ordered CdTe0.75Se0.25 (Pmn2_1); ML-r2SCAN+rVV10 (remark: without LO-TO splitting); top zone-centre optical mode 179 cm-1
amorphous Si31.5La4.6B2.3O38.2N23.4; ML-r2SCAN+rVV10 (remark: a learned potential made the glass); mass density 3.16 g cm⁻³
CsY7S8 (R-3m); ML-HSE06; estimated band gap Eg 0.00 eV
Cs3KHf2O6 (P-1), temperature: 300; ML-r²SCAN; average LTC at room temperature excluding isotope scattering, from r2SCAN Boltzmann transport calculations 0.83 W/m·K
(201) AgHgAuS3 surface (Cm); ML-r2SCAN+rVV10; IP 5.64 eV
junction between InxGa1−xAs (x = 0.9375) and In0.1875Al0.8125As0.8125Sb0.1875, strained to In0.5Al0.5As (001); ML-HSE06 + spin-orbit coupling (remark: this method failed a lab check); CBO (second layer relative to the first layer) 1.05 eV
Li3InAs3RuO10 (P2_1); ML-r2SCAN+rVV10; electron effective mass 13.3 m_0
LaHSiO3 (P-62c), at 300 K; ML-r2SCAN+U; κL (isotopically pure) 4.1 W/m·K
Ca2ZnBiSb (Pmmn); ML-DD-r2SCANH with spin-orbit coupling; estimated band gap Eg 0.37 eV
CaTiPt (F-43m), Ca and Ti on each other's sites, charge: 0; ML-r²SCAN; defect formation energy E_form of a closely spaced antisite pair 0.89 eV
Li2TeI6 (R-3); ML-r2SCAN+D4; modulus of elasticity in shear 7.6 GPa
Ba2B3C2 (Cmmm); ML-r²SCAN; plasma energy 3.18 eV
Zr3CuHg2PSe11 (C2/m); ML-r2SCAN+rVV10; electron effective mass 0.57 m_0
NaEr2O3 (Cmm2); ML-r²SCAN; bulk modulus K 113 GPa
PbS (P4/ncc), (100) surface, from the bulk band edges; ML-HSE06; IP 4.90 eV
amorphous Al-Mg-Ti-O (cation ratio Al:Mg:Ti = 50:35:15); ML-r2SCAN+rVV10 (remark: a learned potential made the glass); Young's modulus 131 GPa
La2Al2In5SnPd4Rh4 (Pmmn); ML-r²SCAN; bulk modulus K 117 GPa
AlAs/In0.875Ga0.125As0.3125P0.6875 on GaAs0.5P0.5(110); ML-HSE06 + spin-orbit coupling (remark: this method failed a lab check); VBO (first layer relative to the second layer) -0.49 eV
Li3Ca(TiO3)(PO4) (P-1); ML-HSE06; estimated band gap Eg 5.39 eV
Na2NHSO3 (Pccn); ML-r²SCAN; electron effective mass 0.56 m_0
amorphous (Sn0.53Ge0.41Hf0.06)O2; ML-r²SCAN (remark: a learned potential made the glass); static dielectric constant ε0 12.1
Mg2Ti2NiO7 (P1); ML-r2SCAN+U; formation energy -2.89 eV/atom
Na3AlTe3 (Pbam); ML-r2SCAN+rVV10; average LTC at room temperature excluding isotope scattering, from r2SCAN Boltzmann transport calculations 0.55 W/m·K
AlAsSe (P2_13); ML-r²SCAN; modulus of elasticity in shear 49 GPa